Estimated by a model fitted to DFT

Q: What does ML-estimated DFT-HSE06 give for a defect pair of a Na-for-Al substitution and a Zn-for-Al substitution in corundum (aluminium oxide)?
A: The complex binding energy for Na_Al (q = 0) + Zn_Al (q = 0) ⇌ (Na_Al–Zn_Al) (q = 0) (positive means attraction) is 0.68 eV.

Task: estimate the ML-estimated DFT-HSE06 result for a defect pair of a Ga-for-Si substitution and an interstitial Na atom in 4H-carborundum.
Answer: complex binding energy for Ga_Si (q = -1) + Na_i (q = +1) ⇌ (Ga_Si–Na_i) (q = 0) (positive means attraction) 0.67 eV

Q: What does ML-predicted DFT-HSE06 give for Li on Hf's site next to W on Hf's site in monoclinic HfO2 (P21/c)?
A: The complex binding energy for n-type limit, E_F = E_c (positive means attraction) is -0.85 eV.

Task: estimate the ML-estimated DFT-HSE06 result for a defect pair of an As-for-O substitution and a Hf-for-Ga substitution in beta-gallia.
Answer: complex binding energy for As_O (q = -1) + Hf_Ga (q = +1) ⇌ (As_O–Hf_Ga) (q = 0) (positive means attraction) 0.21 eV

Q: What does surrogate DFT-HSE06 give for a defect pair of a Si-for-O substitution and an Y-for-Ti substitution in anatase titania?
A: The complex binding energy for Si_O (q = -2) + Y_Ti (q = -1) ⇌ (Si_O–Y_Ti) (q = -3) (positive means attraction) is -0.44 eV.

Task: estimate the estimated DFT-HSE06 result for a defect pair of a Ga-on-As antisite defect and an interstitial Co atom in zincblende gallium(III) arsenide.
Answer: complex binding energy for Ga_As (q = 0) + Co_i (q = +1) ⇌ (Ga_As–Co_i) (q = +1) (positive means attraction) 0.59 eV

Q: What does ML-DFT-HSE06 give for In hopping between interstitial positions in diamond-cubic elemental silicon (-1 charge state)?
A: The migration barrier is 1.18 eV.

Q: What does estimated DFT-HSE06 give for a defect pair of a Zn-for-Si substitution and an interstitial F atom in α-quartz silicon dioxide (P3221, No. 154)?
A: The complex binding energy for Zn_Si (q = 0) + F_i (q = +1) ⇌ (Zn_Si–F_i) (q = +1) (positive means attraction) is 1.2 eV.

Task: estimate the ML-DFT-HSE06 result for a defect pair of a Sc-for-Zr substitution and an interstitial C atom in monoclinic zirconium oxide (P21/c, No. 14) (remark: shallow levels aren't counted).
Answer: charge-state transition level (2-/1-) referenced to the VBM 3.88 eV

Q: What does ML-predicted DFT-HSE06 give for a defect pair of a Mn-for-Al substitution and an interstitial K atom in w-aluminium nitride (remark: shallow levels aren't counted)?
A: The charge-state transition level (1-/0) referenced to the VBM is 5.56 eV.

Q: What does estimated DFT-HSE06 give for B hopping between interstitial positions in ordered crystalline indium gallium zinc oxide (-1 charge state)?
A: The migration barrier is 1.56 eV.